triclinic Ag$_2$Sr$_3$O$_6$ in No. 2 by ML-r2SCAN+U → mean electron mass 2.06 m_e
monoclinic Sm$_3$Si$_2$O$_7$Cl$_3$ in No. 4 by ML-r²SCAN → mean electron mass 2.22 m_e
Cl6 Gd1 Rh1 in C2 by ML-r2SCAN+rVV10 → mean electron mass 3.0 m_e
monoclinic C$_2$H$_6$O$_6$S$_2$Zn in No. 9 by ML-r²SCAN → mean electron mass 2.17 m_e